Machine-learning estimates, not calculations

crystal	symmetry	case	functional	result
β-Ga2O3	-	Cd_Ga-H_i pair	surrogate HSE06	binding energy (positive if they attract) (Fermi level at the conduction band's bottom) 0.69 eV
monoclinic ZrO2	P21/c	C replacing a Zr atom paired with Ni at a Zr site	surrogate HSE06	reaction energy gain for C_Zr(+2) + Ni_Zr(+1) → C_Zr–Ni_Zr(+3) 0.8 eV